Estimates, from a fitted model

# ML-estimated melting point T_m [K]; ML-estimated rigidity modulus [GPa]
TlNi₃Cl₆Br is 852 12
CaY₂ is 1224 16
CaIr₀.₂₆Pt₀.₇₄O₃ is 1658 62
BeRu is 2224 140
SRh2Al is 1588 67
MgIrO3 is 1671 79
BaB11 is 2562 170
Cr3Bi2SO is 1210 29
BaSrSiSe₄ is 1438 17
K₃PrBr₆ is 914 7.0
Sc2Ga is 1701 43
Cs₃YI₆ is 974 5.1
MgCr2 is 1446 56
KMgI6Cl9 is 402 5.1
CrOBr4 (P-1) is 531 8
HoAl₃Fe₃F₁₈ is 1224 45
SnAl is 628 28
MnGe₂Pt₃ is 1182 35
ditungsten nitride is 2592 150
Ca2PbS4 is 1322 23
CuN is 909 29
Ca₀.₅₉Ba₀.₄₁F₂ is 1464 33
Ho26Si9Ru8 is 1559 41
K2N8O21 is 426 8